Properties predicted by machine learning (not calculations):

With ML-hybrid DFT (HSE06), we obtain for Ag2WO4 (disilver tungstate) (I-42m) a birefringence of 0.035.
Calculations on H3 Hf6 Li2 N3 O7 (P2_1) with ML-r²SCAN+rVV10 shifted to the HSE06 gap yield an estimated onset–gap separation (E_onset − E_gap) of 0.321 eV.
With ML-r²SCAN+rVV10, we obtain for Mn1 S3 Sn1 (Pnma) a vibrational free energy at 200 K of 14.9 meV atom⁻¹.
With ML-DFT (r2SCAN), we obtain for Cd3BeS4 (P-43m) (at 300 K) a thermal diffusivity of the lattice of 4.6 mm²/s.
Calculations on Ag2 Al1 Cu2 (C2/c) with ML-DFT (r2SCAN) yield an optical absorption per unit volume of a small spherical particle in water between 700 and 1350 nm of 1.65 μm²/μm³.
With ML-DFT (r2SCAN), we obtain for Al1 In3 Y5 (P6_3/mcm) a bulk/shear modulus ratio of 1.55.
Calculations on O5CoF8 (I-4) with ML-DFT (r2SCAN) yield a mass per unit volume of 2.56 g/cm³.
With ML-r²SCAN+rVV10, we obtain for Ba10 Po10 S4 Si5 Te6 (P2_1/m) an electron m* (∥ c) of 0.66 mₑ.
With ML-r²SCAN+rVV10, we obtain for Cu4 Mg2 Rb1 Si1 Te10 Zn2 (P2_1/c) a max. phonon frequency of 365 cm⁻¹.
Calculations on Y26Si3Ag3Te19Se (R-3m) with ML-r²SCAN+rVV10 yield a reflectivity at 550 nm of 26.5 %.
With ML-r²SCAN+rVV10, we obtain for Cd1 Cs5 Mo1 P4 Sb1 (P1) an energy separation ΔE to the next valence band of 0.218 eV.
Calculations on As10 K4 Na6 S30 Sn5 (P-1) with ML-r²SCAN+rVV10 yield a mean phonon frequency of 187 cm⁻¹.
Calculations on Hf1 O6 Pu2 (P-31m) with ML-DFT (r2SCAN) yield an estimated min. direct gap of 0.85 eV.
Calculations on orthorhombic YAlO3 (110) on tetragonal CuGaS2 (101) with ML-r²SCAN+rVV10 with HSE06 band edges yield a CBO (YAlO3 relative to CuGaS2) of 2.33 eV.
Calculations on palladium replacing sulfur in Cu1 Ni1 S3 Sb1 (P2_12_12_1) with ML-r²SCAN with HSE06 band edges (remark: further charges may be stable) yield an E_CBM - E(+/0) of 0.99 eV.
With ML-DFT (r2SCAN), we obtain for Co2Ni5Ga4Sb4 (R-3m) an energy by which FM order is favored over the best competing order of -3 meV per magnetic atom.